Approximate values from a learned model for known or invented materials (not first-principles results).

When Co on a N-terminated diamond(100) substrate is calculated with ML-r2SCAN, the interfacial energy per unit area (γ_int) is 4.15 J/m².
We ran ML-r2SCAN on La2Sb on a GaAs(100) substrate and found that its interfacial energy per unit area (γ_int) is -1.44 J/m².
When Ni4B3 on an InGaAs2(001) substrate is calculated with ML-r2SCAN, the interfacial energy per unit area (γ_int) is 1.30 J/m².
We ran ML-r2SCAN on YSi on a diamond(110) substrate and found that its interfacial energy per unit area (γ_int) is 3.74 J/m².